Surrogate-model predictions

P4/mmm TiAl(001) on R-3 NaBiO3(0001) was studied in estimated r²SCAN+rVV10 (remark: this method failed a lab check: work of separation), where its work of separation equals 7.97 J/m².

Within estimated r²SCAN+rVV10, a BaNb₄O₆(100)/YPt₃(100) junction is found to have a work of separation of 4.06 J/m².

Within estimated r²SCAN+rVV10, the Al₃Sc(111)–Hf-terminated hafnium diboride (0001) interface (remark: this method has passed no lab check, and failed one on pairs that react) is found to have a work of separation of 3.65 J/m².

a nickel monosilicide (011)/vanadium(110) junction was studied in estimated r²SCAN+rVV10, where its work of separation equals 4.3 J/m².

Within estimated r²SCAN+rVV10, a magnesium diboride (0001)/cubic cadmium sulfide (111)A junction (remark: this method failed a lab check: work of separation) is found to have a work of separation of 1.25 J/m².

Within estimated r²SCAN+rVV10, Cmcm Hf3AlN(001) on P63/mmc K3As(0001) (remark: this method failed a lab check: work of separation) is found to have a work of separation of 1.24 J/m².

I4/mmm MoSi2(001) on P63mc GaN(10-10) was studied in estimated r²SCAN+rVV10 (remark: this method failed a lab check: work of separation), where its work of separation equals 2.79 J/m².

Within estimated r²SCAN+rVV10, a vanadium aluminum carbide (0001)/TbZn(111) junction is found to have a work of separation of 3.67 J/m².

a tetrairon nitride (110)/Mo₂GaC(0001) junction was studied in estimated r²SCAN+rVV10, where its work of separation equals 4.85 J/m².

Within estimated r²SCAN+rVV10, a dihafnium silicide (211)/nickel arsenide (101̄1) junction is found to have a work of separation of 3.57 J/m².

Within estimated r²SCAN+rVV10, a SrHg(110)/aluminum(100) junction is found to have a work of separation of 1.63 J/m².

Within estimated r²SCAN+rVV10, a bismuth(0001)/PtTe(0001) junction is found to have a work of separation of 0.48 J/m².

Within estimated r²SCAN+rVV10, a silver bromide (100)/BaB₂Se₆(001) junction is found to have a work of separation of 0.34 J/m².

Within estimated r²SCAN+rVV10, a Cu₂CdSnTe₄(101)/thallium(III) fluoride (010) junction is found to have a work of separation of 1.11 J/m².

Within estimated r²SCAN+rVV10, Pnma PtSi(101) on Fddd TiSi2(001) is found to have a work of separation of 3.22 J/m².

Within estimated r²SCAN+rVV10, the aluminum(001)–molybdenum disilicide (110) interface (remark: this method has passed no lab check, and failed one on pairs that react) is found to have a work of separation of 2.57 J/m².

Within estimated r²SCAN+rVV10, I41/amd WB(112) on Pm-3m RbCaF3(100) (remark: this method failed a lab check: work of separation) is found to have a work of separation of 1 J/m².

Within estimated r²SCAN+rVV10, a nickel monoaluminide (110)/Zr₃AlN(001) junction is found to have a work of separation of 3.12 J/m².

Within estimated r²SCAN+rVV10, a PtCoO₂(0001)/silica(101) (I4̄2d) junction (remark: this method failed a lab check: work of separation) is found to have a work of separation of 2.8 J/m².

Within estimated r²SCAN+rVV10, P-31c Ti3O(0001) on F-43m ZnTe(111)B (remark: this method failed a lab check: work of separation) is found to have a work of separation of 2.38 J/m².

Within estimated r²SCAN+rVV10, a lead fluorobromide (001)/boron phosphide (100) junction is found to have a work of separation of 0.25 J/m².

Within estimated r²SCAN+rVV10, Im-3m Fe(110) on P63mc CuI(10-10) (remark: this method failed a lab check: work of separation) is found to have a work of separation of 1.66 J/m².

Within estimated r²SCAN+rVV10, P21212 Pd7Se4(110) on P6/mmm LaCu2(10-11) is found to have a work of separation of 2.62 J/m².

the Pt₃Sn(111)–K-terminated potassium magnesium fluoride (001) interface was studied in estimated r²SCAN+rVV10 (remark: this method failed a lab check: a work of adhesion's change between two substrates), where its work of separation equals 0.39 J/m².